According to ML-r²SCAN+rVV10 with HSE06 band edges, an Al (111) coating on X1 oxyorthosilicate-type La2SiO5 (−101) has a ΦBn of 2.04 eV.
According to ML-r²SCAN+rVV10 with HSE06 band edges, a Ta (110) coating on berlinite-type GaPO4 (01−12) has a ΦBn of 2.31 eV.
According to ML-r²SCAN+rVV10 with HSE06 band edges, an Ag (111) coating on paratellurite-type TeO2 (101) has a ΦBn of 1.37 eV.
According to ML-r²SCAN+rVV10 with HSE06 band edges, a Cd (0001) coating on sinoite-type Si2N2O (110) has a ΦBn of 4.12 eV.
According to ML-r²SCAN+rVV10 with HSE06 band edges, a Pb (001) coating on thortveitite-type Sc2Si2O7 (110) has a ΦBn of 1.75 eV.
At the ML-r²SCAN+rVV10 with HSE06 band edges level, a NiAl (110) coating on Al2O3 (0001) (corundum type) shows a ΦBn of 4.75 eV.
According to ML-r²SCAN+rVV10 with HSE06 band edges, a K (110) coating on SiO2 (0001) (quartz type) has a ΦBn of 0.63 eV.
According to ML-r²SCAN+rVV10 with HSE06 band edges, Bi(0001) on Bi2O3(010) (bismite structure) has a ΦBn of 1.39 eV.